Properties predicted by machine learning:

Q: What does ML-r2SCAN with HSE06 band edges give for PtPb4 on SiGe(001) (remark: this method failed a lab check)?
A: The Schottky barrier height for electrons is 0.81 eV.

Task: estimate the ML-r2SCAN+rVV10 result for YSc7Ag8Po16 (P-1).
Answer: estimated band gap 0.60 eV

Q: What does ML-r2SCAN+rVV10 with HSE06 band edges give for Pbcn AlTaO4(010) on C2/c GdNbO4(110) (remark: 4f levels left out)?
A: The valence band offset (film relative to the substrate) is 0.06 eV.

Q: What does ML-r2SCAN meta-GGA give for the (103) surface of YCoGa3Ge (I4/mmm)?
A: The specific surface energy is 1.16 J/m^2.

Task: estimate the ML-r2SCAN+rVV10 with HSE06 band edges result for orthorhombic perovskite YScO3 (001) deposited on orthorhombic MgB7 (011).
Answer: valence band offset (film relative to the substrate) -2.58 eV

Task: estimate the ML model of the study of a defect (r2SCAN, against HSE06's band edges) result for Cu in an interstitial position (Cu_i) in PdSe (P42/mbc) (remark: further charges may be stable).
Answer: mid-gap defect formation energy in the most favourable chemical-potential limit 0.06 eV

Task: estimate the ML-r2SCAN+rVV10 result for a-Al0.61Sr0.27B0.12O1.365 (remark: a learned potential made the glass).
Answer: ΔEf -3.18 eV/atom

Task: estimate the ML-r2SCAN+rVV10 result for the (001) surface plane of YCuFe2O4 (P4/mmm).
Answer: ionization potential (IP) 4.65 eV

Q: What does ML-r2SCAN+U give for VGaMg14O16 (Pmmm)?
A: The CBM effective mass is 0.79 mₑ.

Q: What does ML-r2SCAN+rVV10 give for the (20-1) surface of Zn3Se2S (Cc)?
A: The specific surface energy is 0.61 J/m^2.

Task: estimate the ML-r2SCAN meta-GGA result for Pd6In2Ge (P-62m).
Answer: bulk modulus K 145 GPa

Task: estimate the ML-r2SCAN+rVV10 on a learned potential's paths result for Cd vacancy diffusion in CdS (P63mc) (ion charge: 2, path: the easiest).
Answer: activation barrier for hopping 0.82 eV

Task: estimate the ML-r2SCAN+rVV10 result for α-In2Se3 monolayer (octahedral In down) in contact with Cu (111).
Answer: work per unit area to rigidly separate the interface 1.25 J/m^2

Q: What does ML-r2SCAN meta-GGA give for tellurium in aluminum at 500 K?
A: The Gibbs energy of GB segregation is -1.09 eV.

Q: What does ML-r2SCAN+rVV10 give for Ni(111) on SiC(10−10) (4H structure) (remark: this method failed a lab check)?
A: The W_sep is 3.49 J/m^2.

Task: estimate the ML-r2SCAN meta-GGA result for CsNO3 (Pmmn) (temperature: 300).
Answer: isotope-pure κph at room temperature, averaged over directions (BTE, r2SCAN) 0.79 W/m-K

Task: estimate the ML-r2SCAN meta-GGA result for the (10-10) surface plane of Cu2NiY6 (P-62m).
Answer: specific surface energy 1.05 J/m^2

Task: estimate the ML-r2SCAN+rVV10 result for the (001) surface plane of Cd5MgAs4 (Ibca).
Answer: specific surface energy 0.59 J/m^2

Q: What does ML-HSE06+SOC give for the GaAs/In0.1875Al0.0625Ga0.75As heterojunction (substrate: InP(001)) (remark: this method failed a lab check)?
A: The conduction band offset (second layer relative to the first layer) is -0.07 eV.

Task: estimate the ML-r2SCAN meta-GGA result for ScRu5Zr2B2 (P4/mbm).
Answer: unscreened plasma frequency 3.63 eV

Task: estimate the ML-r2SCAN meta-GGA result for Ag5Mn2Si (Pbam).
Answer: elastic shear modulus 34.4 GPa

Q: What does ML-r2SCAN meta-GGA give for a dilute Nb solute in Ir (Fm-3m)?
A: The solution energy E_sol (elemental solute reference) is -2.17 eV.

Task: estimate the ML-r2SCAN meta-GGA result for a-Zr0.72B0.28OxNy (N/(N+O) = 0.19) (remark: a learned potential made the glass).
Answer: DC dielectric constant 20.4

Task: estimate the ML-r2SCAN+rVV10 result for a-Sb75Se18Te7 (remark: a learned potential made the glass).
Answer: mass density ρm 5.96 g/cm³

Task: estimate the ML-r2SCAN meta-GGA result for a dilute solid solution of molybdenum in Hf (Pm-3n).
Answer: solution energy E_sol (elemental solute reference) 0.79 eV

Q: What does ML-r2SCAN meta-GGA give for PtBaAs (Pnma)?
A: The formation energy per atom is -1.06 eV/atom.

Q: What does ML-DD-RSH-CAM give for a N substitutional on Sn (N_Sn) in orthorhombic SnCa2 (remark: further charges may be stable)?
A: The (+/0) thermodynamic transition level above the valence band edge is 0.15 eV.

Q: What does ML-HSE06+SOC give for the GaAs/GaAs1−xSbx (x = 0.1875) heterojunction (substrate: Ge(110)) (remark: this method failed a lab check)?
A: The conduction band offset (second layer relative to the first layer) is 0.03 eV.

Task: estimate the ML-HSE06+D3 result for AlCaO3 (Cmc21).
Answer: estimated band gap 4.20 eV

Q: What does ML-HSE06+SOC give for the GaSb/AlxGa1−xP (x = 0.8125) heterojunction (substrate: GaAs(001)) (remark: this method failed a lab check)?
A: The conduction band offset (second layer relative to the first layer) is -0.34 eV.

Q: What does ML-r2SCAN meta-GGA give for Cr2Rh3As4 (C2/m)?
A: The unscreened plasma frequency is 2.24 eV.

Q: What does ML-r2SCAN meta-GGA give for TiZn2Al (P4/mmm)?
A: The estimated band gap is 0.00 eV.